Properties predicted by machine learning for possibly hypothetical materials (not simulated directly).

ML-r2SCAN+rVV10 run on Ca2TaN3 [C2/c] finished: ρ = 5.72 g/cm^3
ML-DFT-r2SCAN run on VInSn4 [P4/mcc] finished: ρ = 7.26 g/cm^3
ML-DFT-r2SCAN run on CaPb2ZnO6 [R3] finished: ρ = 7.77 g/cm^3
ML-DFT-r2SCAN run on RbGeON [Pca21] finished: ρ = 4.82 g/cm^3
ML-DFT-r2SCAN run on Nb2O5 [C2/c] finished: ρ = 5.19 g/cm^3
ML-DFT-PBEsol run on HfMoN2 [Pnma] finished: ρ = 11.8 g/cm^3
ML-r2SCAN+rVV10 run on CoY2Al [Pmmn] finished: ρ = 4.95 g/cm^3
ML-DFT-r2SCAN run on W3Ti3B4 [Amm2] finished: ρ = 10.8 g/cm^3
ML-DFT-r2SCAN run on RuGeAsP [Pmc21] finished: ρ = 6.78 g/cm^3
ML-DFT-r2SCAN run on HfTmCu2In [Amm2] finished: ρ = 10.5 g/cm^3
ML-DFT-r2SCAN run on Mg3Zn3Ag4O8 [C2/c] finished: ρ = 6.31 g/cm^3
ML-DFT-r2SCAN run on Sc3C2Cl [P-1] finished: ρ = 3.46 g/cm^3